Estimates, from a fitted model

Each compound, then its ML-estimated modulus of compression [GPa]
CsYSe2, 38.8
TmNbGa6Se13, 35.5
Ti3Si0.17Ge0.83C2, 183
Sn0.99Ga0.01Te, 37.6
ErRu2As2, 128
Mo17O47, 44.0
TeGeO4, 40.0
Y4PbO8, 147
BaLa0.6Al3.4O7, 103
BaZn3Fe2Ge3As8, 58
Ca3Cu2In7ClO15, 132
BiCrS3, 54
C4W, 351
Gd2IrO5, 152